| Compound | Symmetry | Theory | Adsorption energy of S by HSE06+D4 [eV] |
|---|---|---|---|
| (001) Y4Zr2Ta4As9 surface | Pmma | an ML model of the study of adsorption in HSE06+D4 (starting from r2SCAN's structures) | -2.0 |